# Properties predicted by machine learning for possibly hypothetical materials (not first-principles results)

Within ML-DFT-r2SCAN, amorphous Si39B38Al23 oxide (remark: a learned potential made the glass) is found to have a static relative permittivity of 4.24. non-crystalline Ge0.44Sr0.3Al0.26O1.57 was studied in ML-DFT-r2SCAN (remark: a learned potential made the glass), where its static relative permittivity equals 9.4. Within ML-DFT-r2SCAN, amorphous Sr43C29Si28 oxide (remark: a learned potential made the glass) is found to have a static relative permittivity of 8.7. Within ML-DFT-r2SCAN, non-crystalline B–C–N–H (51 at.% B, 9 at.% C, 29 at.% N and 11 at.% H, 2.928 g/cc) (remark: a learned potential made the glass) is found to have a static relative permittivity of 9.8. Within ML-DFT-r2SCAN, non-crystalline Bi2O3 (remark: a learned potential made the glass) is found to have a static relative permittivity of 25.4. Within ML-DFT-r2SCAN, non-crystalline B4N60Nb36 (2.811 g/cc) (remark: a learned potential made the glass) is found to have a static relative permittivity of 20.2. Within ML-DFT-r2SCAN, amorphous Si19Ge14Sb8Te59 (remark: a learned potential made the glass) is found to have a static relative permittivity of 17.9. non-crystalline Ti0.53Zn0.27Ta0.2O1.83 was studied in ML-DFT-r2SCAN (remark: a learned potential made the glass), where its static relative permittivity equals 24.2. non-crystalline Ga27Se37Te36 was studied in ML-DFT-r2SCAN (remark: a learned potential made the glass), where its static relative permittivity equals 18.3. Within ML-DFT-r2SCAN, non-crystalline Zr0.88P0.12O2.06 (remark: a learned potential made the glass) is found to have a static relative permittivity of 20.5. non-crystalline Sn0.66Si0.17In0.09Mg0.08O1.875 was studied in ML-DFT-r2SCAN (remark: a learned potential made the glass), where its static relative permittivity equals 12.7. amorphous Se91Ba5B4 oxynitride with 45% N was studied in ML-DFT-r2SCAN (remark: a learned potential made the glass), where its static relative permittivity equals 9.9. non-crystalline Ge23Sb15Se21Si41 was studied in ML-DFT-r2SCAN (remark: a learned potential made the glass), where its static relative permittivity equals 17.4. non-crystalline La0.76Hf0.24O1.62 was studied in ML-DFT-r2SCAN (remark: a learned potential made the glass), where its static relative permittivity equals 24.9. Within ML-DFT-r2SCAN, non-crystalline Zr0.82W0.12Ga0.06O2.09 (remark: a learned potential made the glass) is found to have a static relative permittivity of 21.3. Within ML-DFT-r2SCAN, non-crystalline ZrMgOxNy (Zr:Mg = 53:47, O:N = 36:64) (remark: a learned potential made the glass) is found to have a static relative permittivity of 21.9. Within ML-DFT-r2SCAN, non-crystalline Zr0.55Hf0.17Si0.16Y0.12O1.94 (remark: a learned potential made the glass) is found to have a static relative permittivity of 18.6. Within ML-DFT-r2SCAN, non-crystalline Ge8Se56Si15Te21 (remark: a learned potential made the glass) is found to have a static relative permittivity of 9.5. amorphous Si84Ti16 oxynitride with 53% N was studied in ML-DFT-r2SCAN (remark: a learned potential made the glass), where its static relative permittivity equals 8.4. amorphous Al42In39W14Mg5 oxide was studied in ML-DFT-r2SCAN (remark: a learned potential made the glass), where its static relative permittivity equals 12.6. amorphous Bi70Si30 oxynitride with 66% N was studied in ML-DFT-r2SCAN (remark: a learned potential made the glass), where its static relative permittivity equals 23.9. non-crystalline AlBSiOxNy (Al:B:Si = 54:26:20, O:N = 92:8) was studied in ML-DFT-r2SCAN (remark: a learned potential made the glass), where its static relative permittivity equals 6.34. Within ML-DFT-r2SCAN, non-crystalline Si0.4La0.31Al0.29O1.7 (remark: a learned potential made the glass) is found to have a static relative permittivity of 11.1. Within ML-DFT-r2SCAN, non-crystalline As36S23Se13Te28 (remark: a learned potential made the glass) is found to have a static relative permittivity of 15.6.